# ML estimates (not first-principles results)

## Ag$_{8}$Ti$_{16}$B$_{40}$H$_{2}$Cl [R-3m, No. 166]
ML-DFT-r2SCAN results
density: 5.4 g/cm3

## Ta$_{5}$C$_{4}$Sb$_{2}$ [R-3m, No. 166]
ML-DFT-PBEsol results
density: 12 g/cm3

## ordered Li$_{0.8}$Na$_{0.2}$I [I-4, No. 82]
ML-r2SCAN+rVV10 results
density: 3.4 g/cm3

## La$_{2}$RuTe$_{3}$Os$_{4}$ [Pm, No. 6]
ML-DFT-r2SCAN results
density: 11 g/cm3

## Al$_{6}$Bi$_{8}$Ir$_{2}$Pd [Pmm2, No. 25]
ML-r2SCAN+rVV10 results
density: 9.0 g/cm3

## Li$_{3}$Ta$_{8}$Ir$_{8}$Al$_{3}$Si$_{5}$ [R3m, No. 160]
ML-DFT-r2SCAN results
density: 13 g/cm3

## Pd$_{3}$PtIn$_{2}$ [Cmmm, No. 65]
ML-r2SCAN+rVV10 results
density: 13 g/cm3

## ZrSiGeIr$_{2}$ [Cmcm, No. 63]
ML-DFT-r2SCAN results
density: 12 g/cm3